Values estimated by a neural network for known or invented materials (not simulated directly)

We ran ML-r2SCAN on a learned potential's paths on vacancy-mediated mercury self-diffusion in cesium mercury titanium sulfide Cs$_{2}$HgTiS$_{4}$ (space group Fddd) (ion charge: 2, path: the easiest) and found that its migration barrier is 0.95 eV.
We ran ML-DFT (r2SCAN) on the barium strontium platinum boride BaSrPt$_{8}$B$_{2}$ (space group P6/mmm) and found that its predicted band gap is 0.00 eV.
We ran ML-hybrid DFT (HSE06) on the (011) surface of CsAgBr2 (space group Cmcm) (from the bulk band edges) and found that its ionization energy is 6.20 eV.
When Hf$_{0.76}$Si$_{0.22}$Sr$_{0.02}$O$_{1.98}$ glass is calculated with ML-r2SCAN with HSE06's shift (remark: a learned potential made the glass; this method failed a lab check), the predicted Tauc gap is 5.68 eV.
We ran ML-r2SCAN+rVV10 with HSE06 band edges on cubic HfN(100) on rhombohedral RbN$_{3}$(01$\bar{1}$2) (remark: this method failed a lab check) and found that its electron barrier is 0.74 eV.
We ran ML-r2SCAN+rVV10 with HSE06 band edges on cubic Si(100) on top of cubic ZnS(110) and found that its valence offset (film less substrate) is 1.69 eV.
We ran ML-r2SCAN+rVV10 on Sn$_{0.77}$La$_{0.23}$O$_{x}$N$_{y}$ glass (N/(N+O) = 0.06) (remark: a learned potential made the glass) and found that its Young's modulus is 109 GPa.
We ran ML-DFT (r2SCAN) on an YGa$_{6}$ contact on AlAs(001) and found that its interface energy is 0.14 J/m².